Calculated results with some random noise added

crystal	symmetry	system	functional	remark	result
zircon-type HfSiO$_4$	-	B$_{Si}$-La$_{Hf}$	approximate HSE06	the host may rearrange around B_Si–La_Hf(+1)	pair binding energy (B$_{Si}^{+}$ + La$_{Hf}^{0}$ → (B$_{Si}$–La$_{Hf}$)$^{+}$, > 0 is attractive) 1.47 eV
monoclinic HfO2	P21/c	interstitial O next to interstitial O	approximate HSE06	O_i–O_i(-4) may not be converged	pair binding energy (O$_{i}^{2-}$ + O$_{i}^{2-}$ → (O$_{i}$–O$_{i}$)$^{4-}$, > 0 is attractive) -0.84 eV
rutile SnO2	P42/mnm	Ga on Sn's site next to Nb on Sn's site	approximate HSE06	-	pair binding energy (Ga$_{Sn}^{0}$ + Nb$_{Sn}^{+}$ → (Ga$_{Sn}$–Nb$_{Sn}$)$^{+}$, > 0 is attractive) 0.45 eV
GaN	-	B$_{Ga}$-Sc$_{Ga}$	approximate HSE06	-	pair binding energy (B$_{Ga}^{+}$ + Sc$_{Ga}^{0}$ → (B$_{Ga}$–Sc$_{Ga}$)$^{+}$, > 0 is attractive) 0.79 eV